# Output of a DFT surrogate for possibly hypothetical materials (not first-principles results)

At the ML-DD-r²SCANH with spin-orbit coupling level, Mg6Ta2NbAl3O18 (P21/c) shows a bandgap difference (lowest direct − fundamental, DD-r2SCANH) of 0.029 eV.
At the ML-DD-r²SCANH with spin-orbit coupling level, TaMg2N3 (Fddd, orthorhombic) shows a bandgap difference (lowest direct − fundamental, DD-r2SCANH) of 0.006 eV.
According to ML-DD-r²SCANH with spin-orbit coupling, CdTa2O6 (P321) has a bandgap difference (lowest direct − fundamental, DD-r2SCANH) of 0.027 eV.
According to ML-DD-r²SCANH with spin-orbit coupling, Mg2SrO3 (Immm, orthorhombic) has a bandgap difference (lowest direct − fundamental, DD-r2SCANH) of 0.140 eV.
At the ML-DD-r²SCANH level, Al2CaC2 (P-3m1, trigonal) shows a bandgap difference (lowest direct − fundamental, DD-r2SCANH) of 1.097 eV.
According to ML-DD-r²SCANH with spin-orbit coupling, PtSi3Sb2 (P1, triclinic) has a bandgap difference (lowest direct − fundamental, DD-r2SCANH) of 0.389 eV.
According to ML-DD-r²SCANH with spin-orbit coupling, ordered AlGe0.5Si0.5SbO6 (Cmm2, orthorhombic) has a bandgap difference (lowest direct − fundamental, DD-r2SCANH) of 0.000 eV.
At the ML-DD-r²SCANH with spin-orbit coupling level, RuOsP8 (P-31c) shows a bandgap difference (lowest direct − fundamental, DD-r2SCANH) of 0.226 eV.
According to ML-DD-r²SCANH with spin-orbit coupling, indium arsenate (P4_2/mnm, tetragonal) has a bandgap difference (lowest direct − fundamental, DD-r2SCANH) of 0.000 eV.
At the ML-DD-r²SCANH with spin-orbit coupling level, CrAl6O12 (R-3, rhombohedral) shows a bandgap difference (lowest direct − fundamental, DD-r2SCANH) of 0.038 eV.
At the ML-DD-r²SCANH with spin-orbit coupling level, cesium magnesium chloride (P6_3/mmc, hexagonal) shows a bandgap difference (lowest direct − fundamental, DD-r2SCANH) of 0.010 eV.
At the ML-DD-r²SCANH with spin-orbit coupling level, Sr5OSe4 (I4, tetragonal) shows a bandgap difference (lowest direct − fundamental, DD-r2SCANH) of 0.123 eV.
According to ML-DD-r²SCANH, LiB2PN4 (I-42m, tetragonal) has a bandgap difference (lowest direct − fundamental, DD-r2SCANH) of 0.400 eV.
According to ML-DD-r²SCANH with spin-orbit coupling, Mg8Mo8O31(O2) (P1) has a bandgap difference (lowest direct − fundamental, DD-r2SCANH) of 0.004 eV.
At the ML-DD-r²SCANH level, MgAl2GeN4 (Pmn21) shows a bandgap difference (lowest direct − fundamental, DD-r2SCANH) of 0.003 eV.
According to ML-DD-r²SCANH with spin-orbit coupling, SrMgTe2 (R3m, rhombohedral) has a bandgap difference (lowest direct − fundamental, DD-r2SCANH) of 0.423 eV.